Machine-learning estimates, not calculations

ML-predicted HSE06 hybrid DFT gives a lutetium-for-hafnium substitution neighboring a titanium-for-hafnium substitution (Lu_{Hf}–Ti_{Hf}) in polar orthorhombic hafnium oxide in Pca21, #29 a binding energy (positive if they attract) (Lu_Hf(-1) + Ti_Hf(-2) → Lu_Hf–Ti_Hf(-3)) of -0.26 eV.